ML-r2SCAN+rVV10 with HSE06 band edges predicts that hexagonal CdSe (10-10)/cubic AlAs (110) has a valence offset (film less substrate) of -0.4 eV. ML-r2SCAN+rVV10 with HSE06 band edges predicts that monoclinic Y2SiO5 (20-1)/cubic CsF (100) has a valence offset (film less substrate) of 1.9 eV. ML-r2SCAN+rVV10 with HSE06 band edges gives monoclinic Lu2SiO5 (10-1)/cubic SrTiO3 (100) a valence offset (film less substrate) of -0.6 eV. ML-r2SCAN+rVV10 with HSE06 band edges gives Pm-3m KTaO3(110) on Pnnm FeP2(101) a valence offset (film less substrate) of -2.8 eV. ML-r2SCAN+rVV10 with HSE06 band edges gives tetragonal GeO2 (110)/tetragonal ZrO2 (101) a valence offset (film less substrate) of 0.1 eV. ML-r2SCAN+rVV10 with HSE06 band edges predicts that cubic RuSi (100)/rhombohedral LiNbO3 (11-20) has a valence offset (film less substrate) of 3.8 eV. ML-r2SCAN+rVV10 with HSE06 band edges predicts that tetragonal FeGa3 (001)/cubic BeTe (110) has a valence offset (film less substrate) of 0.4 eV. ML-r2SCAN+rVV10 with HSE06 band edges gives trigonal GaPO4 (0001)/tetragonal SnO2 (100) a valence offset (film less substrate) of 0.0 eV. ML-r2SCAN+rVV10 with HSE06 band edges predicts that cubic YNiSb (110)/tetragonal BaTiO3 (110) has a valence offset (film less substrate) of 3.3 eV. ML-r2SCAN+rVV10 with HSE06 band edges gives rhombohedral Ga3PO7 (11-20)/rhombohedral RbLaSe2 (10-14) a valence offset (film less substrate) of -2.4 eV. ML-r2SCAN+rVV10 with HSE06 band edges predicts that P63/mmc YSF(0001) on P43212 Y2Ge2O7(100) has a valence offset (film less substrate) of 2.1 eV. ML-r2SCAN+rVV10 with HSE06 band edges predicts that tetragonal SrWO4 (001)/cubic InP (110), fit 2 has a valence offset (film less substrate) of -3.3 eV. ML-r2SCAN+rVV10 with HSE06 band edges predicts that tetragonal AuBr (001)/hexagonal MoS2 (0001) has a valence offset (film less substrate) of -0.1 eV. ML-r2SCAN+rVV10 with HSE06 band edges predicts that hexagonal WSe2 (0001)/4H SiC (11-20) has a valence offset (film less substrate) of 1.0 eV. ML-r2SCAN+rVV10 with HSE06 band edges predicts that P63/mmc GaS(0001) on Fm-3m SrO(100), fit 2 has a valence offset (film less substrate) of -0.9 eV. ML-r2SCAN+rVV10 with HSE06 band edges gives monoclinic Li3TaO4 (001)/orthorhombic Ag2SeO4 (011) a valence offset (film less substrate) of -0.7 eV. ML-r2SCAN+rVV10 with HSE06 band edges predicts that F-43m BeTe(110) on I213 Hg3S2Cl2(100) has a valence offset (film less substrate) of 2.1 eV. ML-r2SCAN+rVV10 with HSE06 band edges gives cubic ScPdSb (100)/CaHfO3 (100) (Pm-3m) a valence offset (film less substrate) of 3.7 eV. ML-r2SCAN+rVV10 with HSE06 band edges predicts that rhombohedral GeTe (11-20)/cubic TbN (100) (remark: 4f levels left out) has a valence offset (film less substrate) of 0.7 eV. ML-r2SCAN+rVV10 with HSE06 band edges gives P42/nmc ZrO2(001) on F-43m AlAs(110) a valence offset (film less substrate) of -3.8 eV. ML-r2SCAN+rVV10 with HSE06 band edges predicts that cubic GeTe (100)/orthorhombic CsS (011) has a valence offset (film less substrate) of 0.3 eV. ML-r2SCAN+rVV10 with HSE06 band edges predicts that cubic GaP (110)/cubic Tm2O3 (110) (remark: 4f levels left out) has a valence offset (film less substrate) of 2.9 eV. ML-r2SCAN+rVV10 with HSE06 band edges gives cubic K2Te (110)/cubic Ca3BiN (110), fit 3 a valence offset (film less substrate) of -2.6 eV. ML-r2SCAN+rVV10 with HSE06 band edges predicts that orthorhombic CaBr2 (010)/monoclinic CaAl4O7 (11-1) has a valence offset (film less substrate) of 0.7 eV. ML-r2SCAN+rVV10 with HSE06 band edges gives orthorhombic SrCaSi (001)/tetragonal Cu2CdSiTe4 (001) a valence offset (film less substrate) of 0.6 eV. ML-r2SCAN+rVV10 with HSE06 band edges predicts that cubic RbF (100)/cubic CaO (100), fit 2 has a valence offset (film less substrate) of -3.3 eV. ML-r2SCAN+rVV10 with HSE06 band edges gives cubic MgAl2O4 (110)/tetragonal CuGaSe2 (110) a valence offset (film less substrate) of -3.5 eV. ML-r2SCAN+rVV10 with HSE06 band edges gives P63/mmc BaAgSb(0001) on I4/mmm BaO2(001) a valence offset (film less substrate) of 3.7 eV. ML-r2SCAN+rVV10 with HSE06 band edges predicts that orthorhombic AlInN2 (010) [wurtzite (10-10)]/rhombohedral MgTiO3 (0001) has a valence offset (film less substrate) of 2.3 eV. ML-r2SCAN+rVV10 with HSE06 band edges predicts that Pnma CaZrO3(010) on P-3m1 La2O3(0001) has a valence offset (film less substrate) of -0.5 eV. ML-r2SCAN+rVV10 with HSE06 band edges predicts that cubic Na2O (111)/orthorhombic MgSiN2 (100) has a valence offset (film less substrate) of -0.2 eV. ML-r2SCAN+rVV10 with HSE06 band edges gives tetragonal MgF2 (110)/cubic BaSnO3 (100) a valence offset (film less substrate) of -3.2 eV.